Machine-learning estimates, not calculations

formula; theory; ideal work of separation [J m-2]
V3S(110) [I-42m] on ThGe(100) [Fm-3m]; ML-estimated r2SCAN+rVV10; 2.36